{"compound": "PrGeW₆O₁₄", "space_group": "I4₁/a", "method": "ML-r²SCAN+U", "mean linear thermal expansion at 300 K [ppm/K]": 4.2}
{"compound": "thallium in platinum at 850 K", "method": "ML-r2SCAN", "free energy of segregation to grain boundaries [eV]": -0.42}
{"compound": "YRh₂/BP(110)", "method": "ML-r²SCAN with HSE06 band edges", "remark": "this method failed a lab check", "electron barrier [eV]": 1.31}
{"compound": "Mg₂BaAs₂", "space_group": "P3̄m1", "system": "Hᵢ, in the growth that favours it most", "method": "ML-r²SCAN+rVV10 with HSE06 band edges", "remark": "further charges may be stable", "formation energy with Fermi level in mid gap [eV]": 1.52}